Rough figures, taken from calculations and perturbed at random.

The approximate r2SCAN meta-GGA lowest total energy found for defects 3.56 Å apart minus that of the nearest pair in the -2 charge state for the complex formed by a substitutional Be impurity and a substitutional Ge impurity in diamond (carbon) is -1.3 eV.
If you need the lowest total energy found for defects 4.45 Å apart minus that of the nearest pair in the -2 charge state for La on Hf's site next to N on O's site in monoclinic HfO2 (P21/c), approximate r2SCAN meta-GGA gives 0.03 eV.
For the lowest total energy found for defects 4.03 Å apart minus that of the nearest pair in the 0 charge state of the complex formed by a N-on-O substitution and a Si-on-In substitution in bixbyite indium oxide (Ia-3, cubic), approximate r2SCAN meta-GGA yields about 0.3 eV.
When the complex formed by a Ca-on-Al substitution and a Si-on-Al substitution in wurtzite aluminum nitride is treated with approximate r2SCAN meta-GGA, the lowest total energy found for defects 4.37 Å apart minus that of the nearest pair in the 0 charge state is about 0.24 eV.
The approximate r2SCAN meta-GGA lowest total energy found for defects 4.16 Å apart minus that of the nearest pair in the +1 charge state for the complex formed by a Cl-on-O substitution and an Y-on-Al substitution in alpha-alumina (R-3c, rhombohedral) is about 0.4 eV.
Density functional theory with approximate r2SCAN meta-GGA puts the lowest total energy found for defects 3.23 Å apart minus that of the nearest pair in the +3 charge state for the complex formed by a Cl-on-O substitution and a Sn-on-Zn substitution in wurtzite zinc oxide at about -0.36 eV.
System: the complex formed by a Mo-on-W substitution and a N-on-S substitution in 2H-tungsten disulfide; functional: approximate r2SCAN meta-GGA; lowest total energy found for defects 4.6 Å apart minus that of the nearest pair in the -1 charge state: about 0.0 eV.
For As on Si's site next to As on Si's site in diamond cubic Si (Fd-3m), approximate r2SCAN meta-GGA gives the lowest total energy found for defects 4.52 Å apart minus that of the nearest pair in the +2 charge state as -0.21 eV.
For the complex formed by a Be-on-In substitution and an O-on-P substitution in zincblende indium phosphide (F-43m, cubic), approximate r2SCAN meta-GGA gives the lowest total energy found for defects 4.9 Å apart minus that of the nearest pair in the 0 charge state as about 0.46 eV.
Note on the complex formed by a N-on-O substitution and an O monovacancy in rhombohedral perovskite lanthanum aluminate: lowest total energy found for defects 4.03 Å apart minus that of the nearest pair in the +1 charge state with approximate r2SCAN meta-GGA is 0.72 eV.
